Values estimated by a neural network for known or invented materials (not calculations):

## Sb in R-3m, No. 166, single copper impurity atom
ML-r²SCAN+rVV10 results
impurity solution energy relative to its pure element: 1.1 eV